Predictions of a model fitted to DFT for real and hypothetical materials

Calculations on tetragonal Rb$_7$Lu$_7$Cd$_5$Te$_{11}$Se$_8$ in #107 (T = 300 K) with ML-r2SCAN yield a mode-heat-capacity-weighted average anharmonic linewidth as a percentage of frequency of 3.2.
Calculations on tetragonal LiAgHCl$_2$ in #129 with ML-r²SCAN shifted to the HSE06 gap yield an Abbe number of 15.
Calculations on monoclinic Hf$_3$Ti$_3$NbZn$_3$Cr$_2$ in #6 with ML-r2SCAN yield a single-crystal elastic constant C11 of 185 GPa.
With ML-r2SCAN, we obtain for tetragonal Pd$_2$W$_3$ in #139 a density of states at the Fermi energy of 0.59 per eV per atom.
With ML-r2SCAN, we obtain for tetragonal CuAlGeS$_4$ in #82 an arithmetic mean of the phonon frequencies of 248 cm-1.
With ML-r2SCAN, we obtain for monoclinic YNi$_9$Si$_3$ in #12 a spin polarization of the current of 17 %.
With ML-r²SCAN+rVV10 with HSE06 band edges, we obtain for interstitial Mn in RbYS2 in R-3m (in the growth that favours it most) (remark: further charges may be stable) an E$_f$(q = -1, E$_F$ = E$_{VBM}$) of 5.1 eV.
With ML-r2SCAN, we obtain for rhombohedral LaZrIn$_8$GaAg in #148 a density of states at the Fermi level with spin-orbit coupling of 0.44 per eV per atom.
Calculations on triclinic Cu$_2$ZrO$_3$ in #2 with ML-r2SCAN yield a vibrational Helmholtz free energy at 50 K of 55 meV atom⁻¹.
Calculations on NbSn$_2$ deposited on 3C-SiC(001) with ML-r²SCAN with HSE06 band edges (remark: this method failed a lab check) yield a Schottky barrier Φ$_p$ of 1.8 eV.
Calculations on monoclinic Er$_3$NiGe$_3$ in #12 with ML-r2SCAN yield a root mean square (RMS) electron velocity on the Fermi surface of 3.2 ×10⁵ m/s.
With ML-r2SCAN, we obtain for NaLiGdInTe4 in P-1 (at 300 K) a polycrystalline lattice thermal conductivity (100 nm grain size) of 0.6 W m⁻¹ K⁻¹.